Figure 3. Structure of CCr2SmSi2 (P4/mmm, tetragonal), whose ML-estimated out-of-plane lattice constant is 0.647 nm.

Figure 3. Structure of NaH2ClO, whose ML-estimated volume per atom is 13.80 Å³.

Figure 3. Structure of Sb2SO6, whose ML-estimated energy gap is 4.29 electronvolts.

Figure 3. Structure of FeGa2.8Tl0.2, whose ML-estimated energy gap is 0.42 electronvolts.

Figure 3. Structure of CoBi2Cl2O11, whose ML-estimated energy gap is 3.19 electronvolts.

Figure 3. Structure of SiTe, whose ML-estimated energy gap is 0.75 electronvolts.

Figure 3. Structure of BeIn4S7, whose ML-estimated enthalpy of formation from the elements is -0.88 eV/atom.

Figure 3. Structure of La0.04B1.96O3, whose ML-estimated dielectric constant ε_∞ is 2.27.

Figure 3. Structure of NdZnSbSe (P4/nmm), whose ML-estimated dielectric constant is 22.

Figure 3. Structure of K2CoH4S2O10, whose ML-estimated modulus of compression is 33.8 GPa.

Figure 3. Structure of Sn0.25Ge0.75Se, whose ML-estimated energy gap is 1.84 electronvolts.

Figure 3. Structure of Ni0.837Cu0.093S [P63/mmc], whose ML-estimated melting point is 1273 K.

Figure 3. Structure of Na2Ge2O5 (Ccc2, orthorhombic), whose ML-estimated enthalpy of formation from the elements is -2.02 eV/atom.

Figure 3. Structure of B4Ca2F34Fe3Si3, whose ML-estimated Debye temperature is 393 K.

Figure 3. Structure of NaEuO2, whose ML-estimated dielectric constant is 11.

Figure 3. Structure of InTa4S8, whose ML-estimated thermal conductivity is 0.0361 W/(cm K).